| Formula | Symmetry | System | Functional | Remark | Result |
|---|---|---|---|---|---|
| Cr3Ga/AlGaSb2(110) metal-semiconductor junction | - | - | ML-r²SCAN with HSE06 band edges | this method failed a lab check | electron barrier 0.39 eV |
| Fd-3m C(111) on R-3m LaCuO2(01-12) | - | - | ML-r²SCAN+rVV10 with HSE06 band edges | - | valence offset (film less substrate) 0.26 eV |
| SrGeTe2 | Cm | - | ML-HSE06, on the structure from r²SCAN+rVV10 | - | electronic permittivity in HSE06 11.9 |
| Cu3TiSe4 | I-42m | - | ML-PBEsol+SOC | - | phonon-limited resistivity at 300 K 88 μΩ cm |
| Sr2Sn | Pnma | substitutional Mn impurity at the Sr site (Mn_Sr), in the growth limit that most favours this defect | ML-r²SCAN with HSE06 band edges | further charges may be stable | formation energy with Fermi level in mid gap 1.09 eV |
| SrBeGeTeO7 | I-42d | - | ML-DFT-HSE06 | - | estimated band gap 4.90 eV |
| a-Bi10Si23Te67 (at.%) | - | - | ML-r²SCAN with HSE06's shift | a learned potential made the glass; this method failed a lab check | estimated Tauc gap 1.03 eV |
| amorphous As50Sb12Se38 | - | - | ML-r²SCAN+D3 | a learned potential made the glass | formation energy 0.01 eV/atom |
| NaZnPO4 | P6_3 | - | ML-r²SCANh | - | electronic permittivity 2.41 |
| Rb2Rh3S4 | Fmmm | - | ML-DFT-HSE06 | - | estimated band gap 1.45 eV |
| SrMgZn2Ge2 | P-3m1 | - | ML-DFT-r2SCAN | - | estimated band gap 0.00 eV |
| Pd2Si(0001) (Fe2P type)–K(110) interface | - | - | ML-r²SCAN+rVV10 | this method failed a lab check | work of separation 1.25 J/m² |
| a-(HfO2)0.4(PbO)0.38(SiO2)0.22 | - | - | ML-r²SCAN with HSE06's shift | a learned potential made the glass; this method failed a lab check | estimated Tauc gap 3.77 eV |
| GaSi3N5 | P6_3/m | - | ML-DFT-HSE06 | - | electronic permittivity 4.03 |
| LuAgMg2S4 | Cmmm | - | ML-DFT-r2SCAN | - | formation energy -1.56 eV/atom |
| Mg(0001) on WO2(100) (tugarinovite structure) | - | - | ML-r²SCAN+rVV10 | this method failed a lab check | work of separation 1.68 J/m² |
| La2RuInC | R-3m | single In ↔ C site swap, charge: 0 | ML-DFT-r2SCAN | - | energy to exchange two nearby atoms 3.10 eV |
| Al0.875Ga0.125As0.6875P0.3125/AlGaAs (43.75% Al) heterojunction, coherently strained to (001)-oriented GaAs | - | - | ML-HSE06+SOC | this method failed a lab check | electron barrier from the first layer into the second 0.35 eV |
| KTaO3/YSc0.5In0.5O3 heterojunction, coherently strained to (001)-oriented SrZr0.5Sn0.5O3 | - | - | an ML model of a dielectric-dependent hybrid+SOC | this method failed a lab check | electron barrier from the first layer into the second 2.41 eV |
| TaPt2 | Immm | single Pt ↔ Ta site swap, charge: 0 | ML-DFT-r2SCAN | - | energy to exchange two nearby atoms 2.32 eV |
| ordered In2.5Al0.5Cl4 | F-43m | - | ML-r²SCAN+rVV10 | - | hole mass 4.1 m_e |
| (1 1 1)-oriented Mg6Bi2AsN surface | Fm-3m | from the bulk band edges | ML-DFT-r2SCAN | - | ionization energy 5.10 eV |
| HfWN2 | Pnma | neutral N monovacancy (V_N), N-rich | ML-DFT-r2SCAN | - | formation energy 2.01 eV |
| Y4In2O | I4/mmm | (110) surface | ML-DFT-r2SCAN | - | work function 2.66 eV |
| K6Sn8Te7Se11 | P2_1/c | substitutional Sb impurity at the Te site (Sb_Te) | ML-DFT-HSE06 | further charges may be stable | transition level above valence band (0/-1) 0.89 eV |
| Rb3Nb2Cl9 | P63/mmc | - | ML-r²SCAN+rVV10 | - | shear modulus 9.1 GPa |
| amorphous SiO2/HfO2 with an oxide layer of 50% Ac and 50% Y | - | - | ML-DFT-r2SCAN | a learned potential made the glass; this method failed a lab check; the HfO2 is largely crystalline | threshold shift -0.518 V |
| ScCoGe | Pnma | - | ML-DFT-r2SCAN | without LO-TO splitting | highest zone-center phonon frequency 296 cm-1 |
| Fe3ZrAl | P-3m1 | - | ML-DFT-r2SCAN | - | formation energy -0.20 eV/atom |
| (11-22)-oriented VReGa4 surface | P6_422 | - | ML-DFT-r2SCAN | - | work function 4.43 eV |
| V2C/AlAs(110) metal-semiconductor junction | - | - | ML-DFT-r2SCAN | - | interface energy 1.74 J/m² |
| MoRh3/β-Ga2O3(001) metal-semiconductor junction | - | - | ML-r²SCAN with HSE06 band edges | this method failed a lab check | electron barrier 0.89 eV |